Surrogate-model predictions

According to estimated r2SCAN+rVV10, Pm-3m SrHg(111) on P-3m1 MgCl2(0001) (remark: this method failed a lab check: work of separation) has a W_sep of 0.3 J/m².

According to estimated r2SCAN+rVV10, MgAl2O4(100) (Fd-3m) with a Sc2C(0001) (P-3m1) overlayer (remark: this method failed a lab check: work of separation) has a W_sep of 2.91 J/m².

According to estimated r2SCAN+rVV10, P6222 TaGe2(10-10) on Pm-3m ScRh3(100) has a W_sep of 4.66 J/m².

According to estimated r2SCAN+rVV10, PtGe2(110) (Pnnm) with a TiC(100) (Fm-3m) overlayer has a W_sep of 1.87 J/m².

At the estimated r2SCAN+rVV10 level, HfW2(111) (Fd-3m) with a Sm(0001) (P63/mmc) overlayer shows a W_sep of 3.75 J/m².

According to estimated r2SCAN+rVV10, Fm-3m Pd(100) on P-3m1 BaMg2As2(10-11) (remark: this method failed a lab check: work of separation) has a W_sep of 1.95 J/m².

At the estimated r2SCAN+rVV10 level, NdScO3(001) (Pnma) with a CuAl(001) (C2/m) overlayer (remark: this method failed a lab check: work of separation) shows a W_sep of 1.67 J/m².

At the estimated r2SCAN+rVV10 level, SrHCl(001) (P4/nmm) with a Pt3Ge(101) (I4/mcm) overlayer (remark: this method failed a lab check: work of separation) shows a W_sep of 0.47 J/m².